Machine-learning estimates, not calculations

Fm-3m Ni(111) on P4/mbm Ta3B2(100) | estimated r2SCAN+rVV10 | work of separation W_sep 4.77 J/m2
niobium diantimonide (20-1)/CaGe2O5(10-1) | estimated r2SCAN+rVV10 (remark: this method failed a lab check: work of separation) | work of separation W_sep 0.92 J/m2
LiPd(10-10)/RbTmO2(10-14) | estimated r2SCAN+rVV10 (remark: this method failed a lab check: work of separation) | work of separation W_sep 0.97 J/m2
Pt3Si(110)/niobium ditelluride (20-1) | estimated r2SCAN+rVV10 | work of separation W_sep 1.27 J/m2
R-3m Sb(0001) on Cc Cu2GeS3(010) | estimated r2SCAN+rVV10 (remark: this method failed a lab check: work of separation) | work of separation W_sep 0.45 J/m2
cobalt aluminide (110)/rutile-structured germanium dioxide (100) | estimated r2SCAN+rVV10 (remark: this method failed a lab check: a work of adhesion's change between two substrates) | work of separation W_sep 1.58 J/m2
diyttrium carbide (0001)/triiron silicide (111) | estimated r2SCAN+rVV10 | work of separation W_sep 2.78 J/m2
YMg(100)/TaNi2(110) | estimated r2SCAN+rVV10 | work of separation W_sep 3.3 J/m2
V3B2(201)/indium phosphide (110) | estimated r2SCAN+rVV10 (remark: this method failed a lab check: work of separation) | work of separation W_sep 2.62 J/m2
LiTl(110)/iron diphosphide (001) | estimated r2SCAN+rVV10 (remark: this method failed a lab check: work of separation) | work of separation W_sep 1.87 J/m2
VRh3(111)/CaO2H2(0001) | estimated r2SCAN+rVV10 (remark: this method failed a lab check: work of separation) | work of separation W_sep 0.75 J/m2
Cu3Au(111) on BeO(11−20) (wurtzite structure) | estimated r2SCAN+rVV10 (remark: this method failed a lab check: a work of adhesion's change between two substrates) | work of separation W_sep 0.68 J/m2
molybdenum diselenide (0001)/RbTbS2(10-14) | estimated r2SCAN+rVV10 | work of separation W_sep 0.27 J/m2
TiTc(111)/cubic zinc sulfide (110) | estimated r2SCAN+rVV10 (remark: this method failed a lab check: work of separation) | work of separation W_sep 2.29 J/m2
vanadium diboride (10-11)/tricalcium tungstate (10-1) | estimated r2SCAN+rVV10 (remark: this method failed a lab check: work of separation) | work of separation W_sep 1.25 J/m2
AuSn4(010)/Na2PtO2(001) | estimated r2SCAN+rVV10 (remark: this method failed a lab check: work of separation) | work of separation W_sep 0.46 J/m2